Output of a DFT surrogate for possibly hypothetical materials (not calculations)

Within ML-r2SCAN+rVV10, the V(110)/OsB2(110) interface (remark: this method failed a lab check) is found to have an interfacial work of separation of 5.50 J/m^2.

Within ML-r2SCAN+rVV10, the Na(110)/ZnAl2O4(001) interface (remark: this method failed a lab check) is found to have an interfacial work of separation of 0.65 J/m^2.

Within ML-r2SCAN+rVV10, the V(110)/Li2O(110) interface (remark: this method failed a lab check) is found to have an interfacial work of separation of 1.91 J/m^2.

Within ML-r2SCAN+rVV10, the Pt3Sn(111)/tetragonal zirconia-structured ZrO2(101) interface (remark: this method failed a lab check) is found to have an interfacial work of separation of 0.97 J/m^2.

Within ML-r2SCAN+rVV10, the Al(001)/diamond-structured C(110) interface (remark: this method failed a lab check) is found to have an interfacial work of separation of 4.03 J/m^2.

the Nb(110)/InTaO4(010) interface was studied in ML-r2SCAN+rVV10 (remark: this method failed a lab check), where its interfacial work of separation equals 2.62 J/m^2.

the CoAl(110)/WB(110) interface was studied in ML-r2SCAN+rVV10 (remark: this method failed a lab check), where its interfacial work of separation equals 3.82 J/m^2.

Cd(0001) on LaAlO3(10−14) (rhombohedral perovskite structure) was studied in ML-r2SCAN+rVV10 (remark: this method failed a lab check), where its interfacial work of separation equals 0.63 J/m^2.

Within ML-r2SCAN+rVV10, the Cu(111)/Ni2B(112) interface (remark: this method failed a lab check) is found to have an interfacial work of separation of 3.63 J/m^2.

the Au(001)/LaInO3(100) interface was studied in ML-r2SCAN+rVV10 (remark: this method failed a lab check), where its interfacial work of separation equals 1.07 J/m^2.

the Na(110)/CdF2(110) interface was studied in ML-r2SCAN+rVV10 (remark: this method failed a lab check), where its interfacial work of separation equals 1.64 J/m^2.

Within ML-r2SCAN+rVV10, Nb(110) on CeO2(111) (fluorite structure) (remark: this method failed a lab check) is found to have an interfacial work of separation of 2.73 J/m^2.

Within ML-r2SCAN+rVV10, Cd(0001) on Al-ended Ti3AlC2(0001) (312 MAX structure) (remark: this method failed a lab check) is found to have an interfacial work of separation of 1.42 J/m^2.

Within ML-r2SCAN+rVV10, the W(110)/Ta-terminated Ta2N(10−11) interface (remark: this method failed a lab check) is found to have an interfacial work of separation of 5.20 J/m^2.

Within ML-r2SCAN+rVV10, the TiAl(101)/ZrN(001) interface (remark: this method failed a lab check) is found to have an interfacial work of separation of 2.43 J/m^2.

W(110) on LiYF4(112) (scheelite structure) was studied in ML-r2SCAN+rVV10 (remark: this method failed a lab check), where its interfacial work of separation equals 0.69 J/m^2.

Zn(0001) on Ti-ended Ti2GaC(0001) (211 MAX structure) was studied in ML-r2SCAN+rVV10 (remark: this method failed a lab check), where its interfacial work of separation equals 3.51 J/m^2.

Within ML-r2SCAN+rVV10, the Ba(110)/HfN(110) interface (remark: this method failed a lab check) is found to have an interfacial work of separation of 2.19 J/m^2.

the Au(001)/BeO(10−10) interface was studied in ML-r2SCAN+rVV10 (remark: this method failed a lab check), where its interfacial work of separation equals 0.61 J/m^2.

Within ML-r2SCAN+rVV10, the Re(0001)/SrMoO4(001) interface (remark: this method failed a lab check) is found to have an interfacial work of separation of 1.08 J/m^2.

the Tl(0001)/quartz-structured GeO2(0001) interface was studied in ML-r2SCAN+rVV10 (remark: this method failed a lab check), where its interfacial work of separation equals 0.35 J/m^2.

Within ML-r2SCAN+rVV10, Pd(111) on O-ended PdCoO2(0001) (delafossite structure) (remark: this method failed a lab check) is found to have an interfacial work of separation of 2.71 J/m^2.

Within ML-r2SCAN+rVV10, the Sn(100)/N-terminated Ta2N(11−21) interface (remark: this method failed a lab check) is found to have an interfacial work of separation of 1.21 J/m^2.

the CuZn(110)/TaB(101) interface was studied in ML-r2SCAN+rVV10 (remark: this method failed a lab check), where its interfacial work of separation equals 3.35 J/m^2.

Within ML-r2SCAN+rVV10, the Ag(111)/RuO2(100) interface (remark: this method failed a lab check) is found to have an interfacial work of separation of 1.25 J/m^2.

Within ML-r2SCAN+rVV10, the Cu(001)/CaTiO3(100) interface (remark: this method failed a lab check) is found to have an interfacial work of separation of 1.05 J/m^2.

Within ML-r2SCAN+rVV10, the Au(111)/WO3(010) interface (remark: this method failed a lab check) is found to have an interfacial work of separation of 0.40 J/m^2.

Within ML-r2SCAN+rVV10, the CuZn(110)/NaF(110) interface (remark: this method failed a lab check) is found to have an interfacial work of separation of 0.55 J/m^2.

the Al3Sc(111)/YPO4(100) interface was studied in ML-r2SCAN+rVV10 (remark: this method failed a lab check), where its interfacial work of separation equals 0.74 J/m^2.

the Ag(111)/CeO2(111) interface was studied in ML-r2SCAN+rVV10 (remark: this method failed a lab check), where its interfacial work of separation equals 0.88 J/m^2.

Mo(110) on BeAl2O4(101) (olivine structure) was studied in ML-r2SCAN+rVV10 (remark: this method failed a lab check), where its interfacial work of separation equals 1.83 J/m^2.

Within ML-r2SCAN+rVV10, the Cu3Au(111)/C-terminated Ti3AlC(001) interface (remark: this method failed a lab check) is found to have an interfacial work of separation of 2.96 J/m^2.